# Learned estimates of DFT results for possibly hypothetical materials (not first-principles results)

Within an ML model of a learned potential, silicon aluminum oxynitride glass (Si₀.₅₅Al₀.₄₅O₁.₅₉₅N₀.₁₂) is found to have a mass per unit volume of 2.5 g/cm3.
P42/mnm SnO2(100) on Fm-3m PbF2(110), fit 2 was studied in ML-r2SCAN+rVV10 with HSE06 band edges, where its barrier height for holes going from the film to the substrate equals -0.2 eV.